Estimated by a model fitted to DFT

SrTl (100) on top of ScSb (100) / ML-r²SCAN+rVV10 / work of separation: 1.22 J m⁻²
PdGa (110) on top of Nb (110) / ML-r²SCAN+rVV10 / work of separation: 3.55 J m⁻²
I-4 Zr3Te(110) on I4/mmm Pt2Si(112) / ML-r²SCAN+rVV10 / work of separation: 4.52 J m⁻²
Pm-3m Pd3Sn(100) on P42/mnm IrO2(110) / ML-r²SCAN+rVV10 / work of separation: 2.18 J m⁻²
MgB2 (10-10) on top of Y2GeO5 (20-1) / ML-r²SCAN+rVV10 (remark: this method failed a lab check: work of separation) / work of separation: 2.4 J m⁻²
Nb5Si3 (110) on top of BeSe (100) / ML-r²SCAN+rVV10 (remark: this method failed a lab check: work of separation) / work of separation: 2.01 J m⁻²
RuAl (111) on top of Y3TaO7 (110) / ML-r²SCAN+rVV10 (remark: this method failed a lab check: work of separation) / work of separation: 1.84 J m⁻²
P63/mcm Ti5Si3(0001) on P6/mmm NdGa2(0001) / ML-r²SCAN+rVV10 / work of separation: 3.3 J m⁻²
SrMg (110) on top of Ni3S2 (01-12) / ML-r²SCAN+rVV10 / work of separation: 2.32 J m⁻²
LaBi (100) on top of Ba2ZnAs2 (010) / ML-r²SCAN+rVV10 (remark: this method failed a lab check: work of separation) / work of separation: 0.87 J m⁻²
P63/mmc CuAlO2(10-10) on P4/nmm Bi2OS2(001) / ML-r²SCAN+rVV10 / work of separation: 0.39 J m⁻²
I4/mcm CuAl2(211) on P63/mmc La(0001) / ML-r²SCAN+rVV10 / work of separation: 2.56 J m⁻²
I4/mcm Pt3Ge(112) on P21/c Ca3WO6(10-1) / ML-r²SCAN+rVV10 (remark: this method failed a lab check: work of separation) / work of separation: 1.45 J m⁻²
SrTiO3 (110) on top of ZnAl2O4 (110) / ML-r²SCAN+rVV10 / work of separation: 2.84 J m⁻²
ZrRu (111) on top of Nd2O3 (0001) / ML-r²SCAN+rVV10 (remark: this method failed a lab check: work of separation) / work of separation: 1.97 J m⁻²
P-6m2 NbN(10-10) on P42/mnm TaO2(110) / ML-r²SCAN+rVV10 / work of separation: 0.77 J m⁻²